# Machine-learning estimates for real and hypothetical materials (not first-principles results)

| compound | space group | system | theory | remark | result |
|---|---|---|---|---|---|
| C8H14O6 | P21 | O vacancy, in the growth that favours it most | ML-r2SCAN with HSE06 band edges | further charges may be stable | formation energy with the Fermi level at midgap 1.18 eV |
| Mn2Hf3S8 | C2/m | S vacancy, in the growth that favours it most | ML-r2SCAN+rVV10 with HSE06 band edges | further charges may be stable | formation energy with the Fermi level at midgap 1.28 eV |
| Cd6SnO8 | Fm-3m | Cd vacancy, in the growth that favours it most | ML-r2SCAN with HSE06 band edges | further charges may be stable | formation energy with the Fermi level at midgap 3.48 eV |
| strontium gallium tantalate | I4/m | Li incorporated on the Sr sublattice, at the allowed chemical potentials that minimize its formation energy | ML-r2SCAN with HSE06 band edges | further charges may be stable | formation energy with the Fermi level at midgap 0.43 eV |
| SrCaAsF | P4/nmm | Ca vacancy, in the growth that favours it most | ML-r2SCAN with HSE06 band edges | further charges may be stable | formation energy with the Fermi level at midgap 1.30 eV |
| AgScSe2 | P-3m1 | Br on Se's site, in the growth that favours it most | ML-r2SCAN with HSE06 band edges | further charges may be stable | formation energy with the Fermi level at midgap 0.85 eV |
| Cs$_{2}$Dy$_{2}$MgZnSe$_{6}$ | Pm | Cs-site vacancy, at the allowed chemical potentials that minimize its formation energy | ML-r2SCAN+rVV10 with HSE06 band edges | further charges may be stable | formation energy with the Fermi level at midgap 0.05 eV |
| Cd2ZrSiAs4 | I-4 | Co on Si's site | an ML model of the study of a defect (r2SCAN+rVV10, against HSE06's band edges) | further charges may be stable | energy of formation of the defect with the Fermi energy at the gap centre, in the growth limit that favours it 2.10 eV |
| MgTi2O2(PO4)2 | P21/c | interstitial H, in the growth that favours it most | ML-r2SCAN with HSE06 band edges | further charges may be stable | formation energy with the Fermi level at midgap -0.31 eV |
| RaAgTeF | P4/nmm | Ra on the Ag site, at the allowed chemical potentials that minimize its formation energy | ML-r2SCAN+rVV10 with HSE06 band edges | further charges may be stable | formation energy with the Fermi level at midgap 3.28 eV |
| MgSiN2 | Pbca | Mg vacancy, in the growth that favours it most | ML-r2SCAN with HSE06 band edges | further charges may be stable | formation energy with the Fermi level at midgap 2.10 eV |
| Co$_{4}$Al$_{2}$O$_{9}$ | P$\bar{3}$c1 | F incorporated on the O sublattice, at the allowed chemical potentials that minimize its formation energy | ML-r2SCAN with HSE06 band edges | further charges may be stable | formation energy with the Fermi level at midgap 0.97 eV |
| YSc$_{2}$In$_{3}$Se$_{6}$ | C2/m | P incorporated on the Se sublattice, at the allowed chemical potentials that minimize its formation energy | ML-r2SCAN+rVV10 with HSE06 band edges | further charges may be stable | formation energy with the Fermi level at midgap 0.04 eV |
| SbAsO$_{4}$ | P2$_{1}$/c | Sb-site vacancy, at the allowed chemical potentials that minimize its formation energy | ML-r2SCAN with HSE06 band edges | further charges may be stable | formation energy with the Fermi level at midgap 2.23 eV |
| calcium sulfide | Fm$\bar{3}$m | Y incorporated on the Ca sublattice, at the allowed chemical potentials that minimize its formation energy | ML-r2SCAN with HSE06 band edges | further charges may be stable | formation energy with the Fermi level at midgap -1.18 eV |
| Li$_{5}$VZn$_{3}$S$_{7}$ | P$\bar{1}$ | N incorporated on the S sublattice, at the allowed chemical potentials that minimize its formation energy | ML-r2SCAN with HSE06 band edges | further charges may be stable | formation energy with the Fermi level at midgap 1.95 eV |
| palladium sulfide | P4$_{2}$/m | As incorporated on the S sublattice, at the allowed chemical potentials that minimize its formation energy | ML-r2SCAN with HSE06 band edges | further charges may be stable | formation energy with the Fermi level at midgap 0.74 eV |
| zirconium silicate | I4$_{1}$/a | As incorporated on the O sublattice, at the allowed chemical potentials that minimize its formation energy | ML-r2SCAN with HSE06 band edges | further charges may be stable | formation energy with the Fermi level at midgap 4.91 eV |
| platinum disulfide | R$\bar{3}$m | Cr incorporated on the Pt sublattice, at the allowed chemical potentials that minimize its formation energy | ML-r2SCAN+rVV10 with HSE06 band edges | further charges may be stable | formation energy with the Fermi level at midgap 0.54 eV |
| tin thiohypodiphosphate | Pc | Sn-site vacancy, at the allowed chemical potentials that minimize its formation energy | ML-r2SCAN with HSE06 band edges | further charges may be stable | formation energy with the Fermi level at midgap 0.02 eV |
| Li$_{2}$MgSi | P$\bar{4}$3m | interstitial H, at the allowed chemical potentials that minimize its formation energy | ML-r2SCAN with HSE06 band edges | further charges may be stable | formation energy with the Fermi level at midgap 1.41 eV |
| KPd$_{2}$AsS$_{4}$ | I$\bar{4}$2m | O incorporated on the As sublattice, at the allowed chemical potentials that minimize its formation energy | ML-r2SCAN with HSE06 band edges | further charges may be stable | formation energy with the Fermi level at midgap 2.03 eV |
| Ba$_{2}$Sc$_{2}$(B$_{2}$O$_{5}$)(BO$_{3}$)$_{2}$ | C2/c | Nd incorporated on the Ba sublattice, at the allowed chemical potentials that minimize its formation energy | ML-r2SCAN with HSE06 band edges | further charges may be stable | formation energy with the Fermi level at midgap -0.54 eV |
| Zn$_{15}$NiO$_{16}$ | Cm | native O interstitial | an ML model of the study of a defect (r2SCAN, against HSE06's band edges) | further charges may be stable | energy of formation of the defect with the Fermi energy at the gap centre, in the growth limit that favours it 2.64 eV |
| LiVO$_{2}$(OH)$_{2}$ | P2$_{1}$ | O-site vacancy, at the allowed chemical potentials that minimize its formation energy | ML-r2SCAN with HSE06 band edges | further charges may be stable | formation energy with the Fermi level at midgap 1.17 eV |
| titanium orthosilicate | Cmmm | F incorporated on the O sublattice, at the allowed chemical potentials that minimize its formation energy | ML-r2SCAN with HSE06 band edges | further charges may be stable | formation energy with the Fermi level at midgap -1.11 eV |
| MgGeO3 | R-3 | interstitial H | an ML model of the study of a defect (r2SCAN, against HSE06's band edges) | further charges may be stable | energy of formation of the defect with the Fermi energy at the gap centre, in the growth limit that favours it 0.83 eV |
| Mg2MnSe2Te | Cmc21 | Mg on Mn's site, in the growth that favours it most | ML-r2SCAN with HSE06 band edges | further charges may be stable | formation energy with the Fermi level at midgap 0.05 eV |
| Sr$_{4}$P$_{6}$N$_{12}$S | I$\bar{4}$3m | S on the N site, at the allowed chemical potentials that minimize its formation energy | ML-r2SCAN with HSE06 band edges | further charges may be stable | formation energy with the Fermi level at midgap 3.17 eV |
| MgCd$_{2}$Se$_{2}$S | Cmc2$_{1}$ | Br incorporated on the Se sublattice, at the allowed chemical potentials that minimize its formation energy | ML-r2SCAN+rVV10 with HSE06 band edges | further charges may be stable | formation energy with the Fermi level at midgap -0.13 eV |
| Au2In2Se3S | C2 | Mg on In's site, in the growth that favours it most | ML-r2SCAN with HSE06 band edges | further charges may be stable | formation energy with the Fermi level at midgap 0.59 eV |
| LiMg$_{6}$ScO$_{8}$ | P4/mmm | Cl incorporated on the O sublattice, at the allowed chemical potentials that minimize its formation energy | ML-r2SCAN with HSE06 band edges | further charges may be stable | formation energy with the Fermi level at midgap 1.29 eV |